Neural-network predictions (not simulated directly):

At the ML model of the study of adsorption in HSE06 (starting from r2SCAN's structures) level, the (123) Au6Cu3Ga2Si surface in No. 71 shows a HSE06 adsorption energy of HCOO of -1.3 eV.

At the ML-r2SCAN level, a (010) slab of hafnium orthosilicate (HfSiO4) in No. 65 shows a meta-GGA (r2SCAN) adsorption energy for *O of 2.8 eV.

According to ML-RPBE, the (02-21) Ag5CaHMg6Pd2 surface in No. 156 has an energy of oxygen adsorption with the revised Perdew–Burke–Ernzerhof (RPBE) functional of -1.2 eV.

According to ML-RPBE, the (010) AuZnZr surface in No. 70 has a CO adsorption energy (RPBE) of -1.5 eV.

At the ML-r2SCAN level, the (010) O16PtRu7 surface in No. 71 shows a meta-GGA (r2SCAN) adsorption energy for *H of -1.2 eV.

At the ML-r2SCAN level, the (10-11) surface of SrB2 in P6/mmm shows a meta-GGA (r2SCAN) adsorption energy for *H of -1.1 eV.

According to ML-RPBE, the (210) Cu3Rh surface in No. 221 has an energy of sulfur adsorption with the revised Perdew–Burke–Ernzerhof (RPBE) functional of -1.5 eV.

At the ML model of the study of adsorption in HSE06 (starting from r2SCAN's structures) level, the (010) Ga5P3Se3 surface in No. 25 shows a HSE06 adsorption energy of CO of -0.4 eV.

According to an ML model of the study of adsorption in HSE06 (starting from r2SCAN+rVV10's structures), the (010) As2HfN3Ti7 surface in No. 38 has a ΔE_H* (HSE06) of -1.3 eV.

According to ML-RPBE, the (120) CeHgO3Rb surface in No. 38 has a CH3 adsorption energy (RPBE) of 0.7 eV.

At the ML model of the study of adsorption in HSE06+D4 (starting from r2SCAN's structures) level, the (010) Al2AsCe surface in No. 63 shows an adsorption energy E_ads of HCOO calculated using HSE06 with the D4 dispersion correction of -3.0 eV.

At the ML-r2SCAN level, the (210) MnPTi surface in No. 62 shows a meta-GGA (r2SCAN) adsorption energy for *S of -2.4 eV.

According to ML-RPBE, the (116) Pb5Pd19 surface in No. 123 has an energy of sulfur adsorption with the revised Perdew–Burke–Ernzerhof (RPBE) functional of -1.3 eV.

At the ML-RPBE level, the (101) CuLa4PdS10Sb2 surface in No. 4 shows an energy of nitrogen adsorption with the revised Perdew–Burke–Ernzerhof (RPBE) functional of 1.1 eV.

According to ML-RPBE, the (110) surface of Pt2AlSi in Pmn21 has an energy of oxygen adsorption with the revised Perdew–Burke–Ernzerhof (RPBE) functional of -0.3 eV.

According to ML-r2SCAN, the (103) Te2Y3 surface in No. 62 has a meta-GGA (r2SCAN) adsorption energy for *H of -1.2 eV.

According to an ML model of the study of adsorption in HSE06+D4 (starting from r2SCAN's structures), the (110) surface of TiNiSi in Pnma has a S adsorption energy (HSE06+D4) of -3.0 eV.

According to ML-RPBE, the (100) B2MnRh5Sc2 surface in No. 127 has an energy of hydrogen adsorption with the revised Perdew–Burke–Ernzerhof (RPBE) functional of -0.8 eV.

At the ML model of the study of adsorption in HSE06 (starting from r2SCAN's structures) level, the (10-17) surface of KCr(TeO3)2 in R3 shows a HSE06 adsorption energy of OH of 0.7 eV.

According to ML-RPBE, the (112) PdScSi surface in No. 62 has an energy of hydrogen adsorption with the revised Perdew–Burke–Ernzerhof (RPBE) functional of -0.4 eV.

At the ML-RPBE level, the (0001) surface of Ti12Ge9B6N5 in R-3m shows an energy of hydrogen adsorption with the revised Perdew–Burke–Ernzerhof (RPBE) functional of -0.1 eV.

At the ML-RPBE level, the (0001) IrRe7 surface in No. 164 shows an energy of hydrogen adsorption with the revised Perdew–Burke–Ernzerhof (RPBE) functional of -0.5 eV.

According to ML-r2SCAN, the (11-1) surface of Ga2Si2O7 in C2/c has a meta-GGA (r2SCAN) adsorption energy for *O of 3.2 eV.

At the ML-RPBE level, the (122) surface of NbCo3B4 in Amm2 shows an energy of oxygen adsorption with the revised Perdew–Burke–Ernzerhof (RPBE) functional of -0.9 eV.

According to an ML model of the study of adsorption in HSE06+D4 (starting from r2SCAN's structures), the (110) AsCuNb surface in No. 139 has an O adsorption energy (HSE06+D4) of -0.6 eV.

According to an ML model of the study of adsorption in HSE06 (starting from r2SCAN+rVV10's structures), the (111) As6Co20FeZn2 surface in No. 225 has a ΔE_S* (HSE06) of -1.9 eV.

At the ML-r2SCAN level, the (001) AuBi2Pb2Pd3 surface in No. 8 shows a DFT-r2SCAN CO adsorption energy of -0.6 eV.

According to an ML model of the study of adsorption in HSE06 (starting from r2SCAN+rVV10's structures), the (102) ordered Zn0.25Cd0.75Te surface in No. 121 has a ΔE_O* (HSE06) of 2.2 eV.

At the ML-RPBE level, the (110) BiNb6Sn surface in No. 200 shows a CO adsorption energy (RPBE) of -2.5 eV.

According to ML-r2SCAN, the (001) Nb14O43 surface in No. 2 has a meta-GGA (r2SCAN) adsorption energy for *F of 1.2 eV.

At the ML-RPBE level, the (301) MnTa8 surface in No. 139 shows an energy of hydrogen adsorption with the revised Perdew–Burke–Ernzerhof (RPBE) functional of -0.9 eV.

At the ML-RPBE level, the (100) CaGe3Ni5 surface in No. 127 shows a CH3 adsorption energy (RPBE) of 0.6 eV.